BaLaMgNbO₆ (space group R3, no. 146), O vacancy defect / ML-HSE06 hybrid DFT (remark: further charges may be stable) / (0/−1) CTL above the VBM: 4.44 eV
Lu₃ScO₆ (space group R3̄, no. 148), Zr incorporated on the Sc sublattice / ML-HSE06 hybrid DFT (remark: further charges may be stable) / (0/−1) CTL above the VBM: 5.54 eV